formula  space group  method  formation energy per atom [eV atom⁻¹]
monoclinic Mg7Pd2O12  P21/m, No. 11  ML-r2SCAN+U  -2.11